ML-DFT (r2SCAN) predicts that a neutral P-site vacancy (VP) in MnP<sub>3</sub> (space group No. 204) (P-rich limit) has a defect formation energy (no ionic relaxation) of 2.36 eV.
ML-r²SCAN+rVV10 shifted to the HSE06 gap gives N20H5I5 (space group P-1) a Δn(λ → ∞) of 0.51.
ML-DFT (r2SCAN) predicts that YCuIn (space group P-62m) has a ρλ of 20.9 ×10⁻¹⁶ Ω m².
ML-HSE06 + spin-orbit coupling predicts that In0.1875Ga0.8125Sb/AlAs0.3125Sb0.6875 on In0.875Al0.125As(001) has an estimated band gap of In<sub>0.1875</sub>Ga<sub>0.8125</sub>Sb of 0.458 eV.
ML-DFT (r2SCAN) gives Al<sub>3</sub>Ni<sub>3</sub>In (space group No. 63) a largest principal plasma frequency of 5.88 eV.
ML-r²SCAN + spin-orbit coupling gives C<sub>8</sub>H<sub>4</sub>O<sub>8</sub>Ba<sub>2</sub> (space group No. 2) a r2SCAN+SOC band gap of 3.93 eV.
ML-DFT (r2SCAN) gives Cs3Li3Al2Cl6F6 (space group P-1, No. 2) an estimated smallest direct gap of 6.33 eV.
ML-r²SCAN+rVV10 gives Fr<sub>6</sub>Cl<sub>5</sub> (space group No. 12) a volume of 47.2 Å³ per atom.
ML-r²SCAN+rVV10 and HSE06 gives C<sub>4</sub>H<sub>6</sub>PdO<sub>5</sub> (space group No. 31) a total infrared intensity of 5085 km/mol.
ML-DFT (r2SCAN) gives CaAg2Sn7Pt (space group C2/m) an intensity reflection coefficient at 633 nm of 68.7 %.
ML-DFT (r2SCAN) predicts that Sn2MnP (space group P21/m) has a minimum unscreened plasma frequency of 2.63 eV.
ML-DFT (r2SCAN) predicts that Ba<sub>3</sub>Pt<sub>2</sub>Ge<sub>2</sub> (space group No. 71) has a lattice vibrational free energy at 200 K of -25.8 meV/atom.
ML-DFT (r2SCAN) predicts that Sc<sub>2</sub>Ni<sub>2</sub>Si<sub>3</sub> (space group No. 63) has a total density of states (TDOS) at E<sub>F</sub> of 0.442 per eV per atom.
ML-DFT (r2SCAN) gives Pa<sub>4</sub>AlP (space group No. 187) a largest principal plasma frequency of 3.43 eV.
ML-DFT (r2SCAN) gives CrMo<sub>4</sub>W<sub>7</sub>N<sub>20</sub> (space group No. 10) a fraction of daylight transmitted by a 10-nm-thick film of 37.0 %.
ML-DFT (r2SCAN) predicts that Sc<sub>15</sub>Ni<sub>5</sub>Pd<sub>6</sub>Au<sub>2</sub> (space group No. 120) has a real dielectric function ε<sub>1</sub>(633 nm) of -2.0.